an ML model of a dielectric-dependent hybrid with spin–orbit coupling predicts that the junction between LaSc0.5In0.5O3 and LaAl0.5Y0.5O3 on a (001) BiScO3 substrate (remark: this method failed a lab check) has a conduction band offset (LaAl0.5Y0.5O3 relative to LaSc0.5In0.5O3) of 0.16 eV.

ML-DFT-r2SCAN predicts that the Fe–Sn antisite pair in SnFe4B2P (I4/mcm) (charge: 0) has a ΔE for site exchange of a nearby atom pair of 2.30 eV.